# Learned estimates of DFT results

CsSiIO6 (P312) by ML-r2SCAN -> hole eff. mass 10.5 m_0
LaGa0.25Sc0.75O3/strontium stannate interface on SrGeO3(001) by an ML model of a dielectric-dependent hybrid with spin–orbit coupling (remark: this method failed a lab check) -> conduction band offset ΔE_c (positive if lower in LaGa0.25Sc0.75O3) -2.32 eV
amorphous Ge19Si16Ga7Te29S29 by ML-HSE06 (remark: a learned potential made the glass) -> predicted bandgap without tail states 1.93 eV
a-HfO2–crystalline Hf3V interface, with 7 interfacial O atoms per nm² by ML-r2SCAN (remark: a learned potential made the glass; this method failed a lab check) -> effective work function 3.54 eV
Al0.89Hf0.07Ba0.04O1.515 glass by ML-r²SCAN+rVV10 (remark: a learned potential made the glass) -> energy of formation -3.27 eV per atom
Al2O3-SiO2-Y2O3 glass (36.2 mol% Al2O3 and 17.7 mol% Y2O3, balance SiO2) by ML-r2SCAN (remark: a learned potential made the glass) -> ΔE_f -3.23 eV per atom
GeS2 (I4_122), temperature: 300 by ML-r2SCAN -> isotopically pure average lattice thermal conductivity at 300 K (r2SCAN, BTE) 1.94 W m⁻¹ K⁻¹
Mn8Ga3Ge2RhN4 (Amm2) by ML-r2SCAN -> predicted band gap 0.00 eV
Li3RhF6 (Fmmm) by ML-r2SCAN -> predicted band gap 2.39 eV
Si0.92La0.08OxNy glass (N/(N+O) = 0.36) by an ML model of a learned potential -> specific mass 2.96 g/cm3
LuNbO4 (C2/c), Pb on Lu's site by an ML model of the study of a defect (r²SCAN, against HSE06's band edges) (remark: further charges may be stable) -> E_form (mid-gap Fermi level, growth conditions favoring the defect) 0.78 eV
Cu4InP10 (R3m), V_Cu^× center, Cu-rich growth conditions by ML-r²SCAN+rVV10 -> energy of formation 1.38 eV
zinc orthostannate (001) [spinel (100)] covered by tungsten disilicide (101) by ML-r²SCAN+rVV10 (remark: this method failed a lab check) -> W_sep 1.98 J/m²
Si0.66Al0.29Y0.05OxNy glass (N/(N+O) = 0.4) by ML-r2SCAN (remark: a learned potential made the glass) -> ΔE_f -2.19 eV per atom
amorphous Si61Al29Zr10 oxynitride with 40% N by ML-r2SCAN (remark: a learned potential made the glass) -> low-frequency dielectric constant 8.5
amorphous Mg72Si28 by ML-r2SCAN (remark: a learned potential made the glass) -> gravimetric density 2.11 g/cm3
Rb3NpTlGa3Cl18 (P-1) by ML-r²SCAN+rVV10 (remark: without LO-TO splitting) -> highest Γ-point phonon frequency 373 1/cm
NaI (I4/mmm) by ML-r²SCAN+D4 (remark: without LO-TO splitting) -> highest Γ-point phonon frequency 140 1/cm
InGa3Se5 (I2_12_12_1), Ga hopping between interstitial positions, ion charge: 1, path: the easiest by ML-r²SCAN+rVV10 on a learned potential's paths -> migration energy 0.67 eV
Co23Mo64Ni13 glass by ML-r2SCAN (remark: a learned potential made the glass) -> energy of formation 0.27 eV per atom
Na12VAsI2O10 (P-3m1) by ML-r2SCAN -> average electron effective mass 1.25 m_0
MgBi2O6 (P-31m) by ML-r2SCAN -> static dielectric constant 15.3
Ca2LaZn3 (Cmmm) by ML-r2SCAN -> predicted band gap 0.00 eV
Hf7SiO16 (P1) by ML-r2SCAN -> bulk modulus B_0 188 GPa
(110) Tl2Se3 surface (Pnma), from the bulk band edges by ML-HSE06 -> ionization energy 4.85 eV
Zr2MnInI4Br2F (I4/m) by ML-r²SCAN+rVV10 -> E_f -1.34 eV per atom
Ni8Ga (I4/mmm) by ML-r2SCAN -> bulk modulus B_0 211 GPa
CaBeNi3O5 (I4/m) by ML-HSE06 -> high-frequency dielectric constant 4.40
ZnMnCl4 (Pnc2) by ML-r²SCAN+U and HSE06 -> static dielectric constant 7.5
a-Al2O3–LaRh interface by ML-r2SCAN (remark: a learned potential made the glass; this method failed a lab check) -> effective work function 3.40 eV
(010) NiIrSb6 surface (C2/m) by ML-RPBE -> adsorption energy of atomic hydrogen at the GGA-RPBE level -0.13 eV
PbCuF4 (Cmc21), neutral Cu vacancy, Cu-rich by ML-r2SCAN -> energy of formation 3.15 eV